Rough figures, taken from calculations and perturbed at random

## monoclinic HfO2, Si_Hf substitutional defect adjacent to F substituting for O
approximate HSE06 results
energy lowering upon pairing, F_O(+1) + Si_Hf(0) → F_O–Si_Hf(+1): 0.45 eV